Predictions of a model fitted to DFT for materials that may not exist (not simulated directly):

Calculations on ZnTe3Pd8Pt5 in Imm2 with ML-DFT (r2SCAN) yield a plasma frequency of 3.2 eV.
Calculations on PdRh8As2 in Cm, #8 with ML-DFT (r2SCAN) yield a plasma frequency of 2.8 eV.
Calculations on Rh9Y3C2Sb in P-3m1, #164 with ML-DFT (r2SCAN) yield a plasma frequency of 2.5 eV.
Calculations on Rh7Ga6MnMg14Y in Imm2, #44 with ML-DFT (r2SCAN) yield a plasma frequency of 3.0 eV.
With ML-r2SCAN, from the Fermi surface, we obtain for Y2SbGe2 in P4/mbm an average unscreened plasma frequency of 3.8 eV.
With ML-DFT (r2SCAN), we obtain for Sc24Al12CoPt3 in P63mc a plasma frequency of 1.1 eV.
Calculations on BeSi7Ni16N8 in Cm, #8 with ML-DFT (r2SCAN) yield a plasma frequency of 2.2 eV.
Calculations on AgIr3Cu2 in P6/mmm with ML-DFT (r2SCAN) yield a plasma frequency of 4.9 eV.
With ML-DFT (r2SCAN), we obtain for Al5GaCa5 in P-6m2, #187 a plasma frequency of 2.9 eV.
With ML-r2SCAN+rVV10, we obtain for Ag2Ca6NaSe3 in P-1, #2 a plasma frequency of 2.0 eV.
Calculations on Mn8Ni7Co in P-1, #2 with ML-r2SCAN, from the Fermi surface yield an average unscreened plasma frequency of 3.9 eV.
With ML-DFT (r2SCAN), we obtain for Hf4Mn15Nb8Mo2W in Cm a plasma frequency of 1.7 eV.
With ML-DFT (r2SCAN), we obtain for AlZnAg7Zr3 in P-6m2, #187 a plasma frequency of 3.6 eV.
With ML-DFT (r2SCAN), we obtain for Ba4ZnGa in C2/c a plasma frequency of 1.7 eV.
Calculations on Cr4Y9Ca9Si14 in Cmcm, #63 with ML-DFT (r2SCAN) yield a plasma frequency of 1.1 eV.
Calculations on Fe4NiIr7 in P-3m1 with ML-DFT (r2SCAN) yield a plasma frequency of 5.0 eV.
With ML-r2SCAN+rVV10, from the Fermi surface, we obtain for Ru3Ga14Mg4Na in Cmcm, #63 an average unscreened plasma frequency of 3.0 eV.
With ML-DFT (r2SCAN), we obtain for MgAg2Zn4 in Cm a plasma frequency of 6.5 eV.
With ML-DFT (r2SCAN), we obtain for Mn2N in P-31m, #162 a plasma frequency of 2.5 eV.
Calculations on Rh3Pt2B2 in C2/m with ML-DFT (r2SCAN) yield a plasma frequency of 4.6 eV.
With ML-DFT (r2SCAN), we obtain for Zr2GeSi in Amm2 a plasma frequency of 3.2 eV.
With ML-DFT (r2SCAN), we obtain for La3Fe6Cu2Au in R-3m a plasma frequency of 2.4 eV.
Calculations on In5YbAs6 in C2/m with ML-DFT (r2SCAN) yield a plasma frequency of 2.5 eV.
With ML-DFT (r2SCAN), we obtain for Co8In9Al3Ge4 in I-43m, #217 a plasma frequency of 2.1 eV.